A fitted model's guesses for known or invented materials:

ML-r²SCAN+rVV10 run on CaFe3Se4 (Pmn2_1) (remark: without LO-TO splitting) finished: highest phonon wavenumber at q = 0 (without LO–TO splitting) = 271 cm^-1
ML-HSE06 + spin-orbit coupling run on Si1−xGex (x = 0.21875)/ZnSe interface, coherently strained to (110)-oriented GaAs (remark: this method failed a lab check) finished: valence band offset ΔEv (positive if lower in ZnSe) = 1.04 eV
ML-r²SCAN+rVV10 run on KRb2Cl3 (P-3m1) finished: E_form = -2.28 eV atom⁻¹
ML-DFT-r2SCAN run on IrO6Ru2 (P321), (10-10) facet finished: work function Φ = 5.58 eV
ML-DFT-r2SCAN run on MoO7Si2 (I2_12_12_1), (101) facet finished: VBM depth below vacuum = 7.99 eV
ML-r²SCAN+U run on BaNb10O15 (Cmce) finished: conduction-band effective mass = 3.4 mₑ
ML-DFT-r2SCAN run on a-SiO2/a-HfO2 heterostructure with a ternary oxide interlayer of 50 cation% Dy and 50 cation% Te (remark: a learned potential made the glass; this method failed a lab check; the HfO2 is largely crystalline) finished: threshold-voltage change (ΔVTH) = -0.483 V
ML-DFT-r2SCAN run on Cr3O9 (R3m), (41-50) facet finished: specific surface energy = 0.16 J m⁻²
ML-DFT-r2SCAN run on MgPd (P2_13), (201) facet finished: work function Φ = 4.00 eV
ML-r²SCAN+rVV10 with HSE06 band edges run on ZrS2(0001) with a Li(111) overlayer (remark: this method failed a lab check) finished: φBn = 0.21 eV
ML-r²SCAN+rVV10 run on Cr(110) coating on SnO2(110) (rutile structure) (remark: this method failed a lab check) finished: work of interfacial separation per unit area = 2.80 J m⁻²
ML-r²SCAN+rVV10 run on amorphous Zr0.43Lu0.27Sc0.18Ba0.12O1.655 (remark: a learned potential made the glass) finished: energy of formation ΔEf = -3.69 eV atom⁻¹